Calculated results with some random noise added

beta-Ga$_{2}$O$_{3}$, oxygen-site nitrogen neighboring a hydrogen interstitial defect (N$_{O}$–H$_{i}$); approximate DFT-HSE06 (remark: N_O–H_i(+5) may not be converged); binding energy E$_{b}$ (N$_{O}^{+4}$ + H$_{i}^{+1}$ -> (N$_{O}$-H$_{i}$)$^{+5}$, > 0 is attractive) -0.9 eV
3C-SiC in F-43m, P on Si's site next to P on Si's site; approximate DFT-HSE06; binding energy E$_{b}$ (Fermi level at the conduction band minimum, > 0 is attractive) -0.16 eV
m-HfO$_{2}$, hafnium-site indium (In$_{Hf}$); approximate DFT-HSE06; (0/−1) level relative to the valence band maximum 0.93 eV
hafnon (HfSiO$_{4}$), silicon-site boron neighboring hafnium-site titanium (B$_{Si}$–Ti$_{Hf}$); approximate DFT-HSE06 (remark: the host may rearrange around B_Si–Ti_Hf(+1)); binding energy E$_{b}$ (B$_{Si}^{+1}$ + Ti$_{Hf}^{0}$ -> (B$_{Si}$-Ti$_{Hf}$)$^{+1}$, > 0 is attractive) 0.36 eV
MgO, magnesium-site aluminum neighboring magnesium-site titanium (Al$_{Mg}$–Ti$_{Mg}$); approximate DFT-HSE06; (+2/+1) level's depth below the conduction band minimum 2.01 eV